Estimates for ideal, clean interfaces

ML-predicted r²SCAN+rVV10 run on niobium(100)/Nb5Se4(100) interface finished: work per unit area to separate the interface into two free surfaces = 2.66 J m-2
ML-predicted r²SCAN+rVV10 run on cubic gallium nitride (110)/sodium sulfide (111) interface finished: work per unit area to separate the interface into two free surfaces = 0.55 J m-2
ML-predicted r²SCAN+rVV10 run on cadmium(0001) on a Mg-terminated magnesium diboride (0001) (aluminium diboride structure) substrate (remark: this method has passed no lab check, and failed one on pairs that react) finished: reversible work per unit area to separate the interface into two free surfaces = 1.47 J m-2
ML-predicted r²SCAN+rVV10 run on tungsten mononitride (0001)/vanadium aluminum carbide (0001) interface finished: work per unit area to separate the interface into two free surfaces = 7.25 J m-2
ML-predicted r²SCAN+rVV10 run on Fd-3m Ti2C(100) on P4/mmm TaRu(110) finished: work per unit area to separate the interface into two free surfaces = 3.99 J m-2
ML-predicted r²SCAN+rVV10 run on nickel germanide (001)/HoMg(100) interface finished: work per unit area to separate the interface into two free surfaces = 2.98 J m-2
ML-predicted r²SCAN+rVV10 run on Pm-3m TmTl(110) on Pnnm Pd2B(010) finished: work per unit area to separate the interface into two free surfaces = 2.83 J m-2
ML-predicted r²SCAN+rVV10 run on P-6m2 NbN(10-10) on R-3 CaSnO3(01-12) (remark: this method failed a lab check: work of separation) finished: work per unit area to separate the interface into two free surfaces = 1.48 J m-2
ML-predicted r²SCAN+rVV10 run on titanium cobalt antimonide (110)/rubidium hydride (110) interface finished: work per unit area to separate the interface into two free surfaces = 1.39 J m-2
ML-predicted r²SCAN+rVV10 run on platinum(110)/Ca4P2O(110) interface (remark: this method failed a lab check: work of separation) finished: work per unit area to separate the interface into two free surfaces = 2.71 J m-2
ML-predicted r²SCAN+rVV10 run on KTbS2(10-11)/titanium dioxide (100) (P4_2/mnm) interface finished: work per unit area to separate the interface into two free surfaces = 0.4 J m-2
ML-predicted r²SCAN+rVV10 run on MgO2H2(0001)/CaMg2Sb2(0001) interface finished: work per unit area to separate the interface into two free surfaces = 0.6 J m-2
ML-predicted r²SCAN+rVV10 run on holmium(0001)/nickel monoboride (111) interface finished: work per unit area to separate the interface into two free surfaces = 3.68 J m-2
ML-predicted r²SCAN+rVV10 run on Pbam Bi2Al4O9(100) on P-43m Cu3TaSe4(110) finished: work per unit area to separate the interface into two free surfaces = 1.23 J m-2
ML-predicted r²SCAN+rVV10 run on Pbcn W2C(101) on Cmce Ga(111) finished: work per unit area to separate the interface into two free surfaces = 3.59 J m-2
ML-predicted r²SCAN+rVV10 run on Im-3m W(110) on Fm-3m Na2Te(110) (remark: this method failed a lab check: work of separation) finished: work per unit area to separate the interface into two free surfaces = 1.08 J m-2
ML-predicted r²SCAN+rVV10 run on Ta5B6(010)/xenon difluoride (101) interface (remark: this method failed a lab check: work of separation) finished: work per unit area to separate the interface into two free surfaces = 2.78 J m-2
ML-predicted r²SCAN+rVV10 run on niobium-tin(100)/ZrNi3(10-10) interface finished: work per unit area to separate the interface into two free surfaces = 4.15 J m-2
ML-predicted r²SCAN+rVV10 run on Fm-3m Ir(111) on Pm-3m HoHg(110) finished: work per unit area to separate the interface into two free surfaces = 3.8 J m-2
ML-predicted r²SCAN+rVV10 run on chromium tetraboride (001)/dimolybdenum nitride (101) interface finished: work per unit area to separate the interface into two free surfaces = 5.69 J m-2
ML-predicted r²SCAN+rVV10 run on tetragonal yttrium disilicide (101)/copper zinc silicon sulfide (110) interface (remark: this method failed a lab check: work of separation) finished: work per unit area to separate the interface into two free surfaces = 1.07 J m-2
ML-predicted r²SCAN+rVV10 run on molybdenum phosphide (0001)/dititanium nitride (111) interface finished: work per unit area to separate the interface into two free surfaces = 4.94 J m-2
ML-predicted r²SCAN+rVV10 run on diiridium phosphide (110)/BaPd(010) interface finished: work per unit area to separate the interface into two free surfaces = 1.69 J m-2
ML-predicted r²SCAN+rVV10 run on SrPd5(0001)/MnIr(101) interface finished: work per unit area to separate the interface into two free surfaces = 4.13 J m-2
ML-predicted r²SCAN+rVV10 run on titanium nitride (001) on a rhenium trioxide (110) (rhenium trioxide structure) substrate (remark: this method has passed no lab check, and failed one on pairs that react) finished: reversible work per unit area to separate the interface into two free surfaces = 1.45 J m-2
ML-predicted r²SCAN+rVV10 run on Co2FeAl(100)/ScRh3(100) interface finished: work per unit area to separate the interface into two free surfaces = 5.62 J m-2
ML-predicted r²SCAN+rVV10 run on Pm-3n W(111) on Immm Li2PdO2(001) (remark: this method failed a lab check: work of separation) finished: work per unit area to separate the interface into two free surfaces = 2.32 J m-2
ML-predicted r²SCAN+rVV10 run on Fm-3m Ir(100) on I4/m Ba2CaWO6(110) (remark: this method failed a lab check: work of separation) finished: work per unit area to separate the interface into two free surfaces = 1.77 J m-2
ML-predicted r²SCAN+rVV10 run on Sc5Si3(0001)/potassium oxide (111) interface (remark: this method failed a lab check: work of separation) finished: work per unit area to separate the interface into two free surfaces = 1.83 J m-2
ML-predicted r²SCAN+rVV10 run on LaZn(100)/titanium monoselenide (10-10) interface finished: work per unit area to separate the interface into two free surfaces = 1.63 J m-2
ML-predicted r²SCAN+rVV10 run on boron suboxide (01-12)/CuBSe2(101) interface finished: work per unit area to separate the interface into two free surfaces = 1.78 J m-2
ML-predicted r²SCAN+rVV10 run on Fm-3m Ag(100) on Pm-3m SrTl(110) finished: work per unit area to separate the interface into two free surfaces = 1.71 J m-2